Estimates, from a fitted model

Each compound, then its ML-estimated electrical resistivity [μΩ cm]
PrAl8Si0.6Au4.4 | 48
BeCu4 [No. 87] | 5.0
CaFe2As1.11P0.89 | 150
NdZn2Pd | 57
Nb4.77Te3.7S0.3 | 210
Na0.7Pr0.98Si1.3Ga0.014 | 150
YIr2Mg | 18
EuNb2Sb2 | 170
EuFe2Sb2 [I4/mmm] | 370
CoNi3N | 71
BaNi2Al9 | 19
GdSi4 | 58
Sc3Fe7 [No. 217] | 62
V3Co | 41
KAl2O2 | 54
Sr0.8Ba0.2 | 38
Hf3As2 | 370
Mn0.5Ta0.5RhSi | 190
PdYO2 | 15
NdSn4Ge2Au [R-3m] | 54
Pr3Ni2B20 | 36
PrCo4As12 | 190
NdAl1.4Si0.6 | 65
Gd2As | 210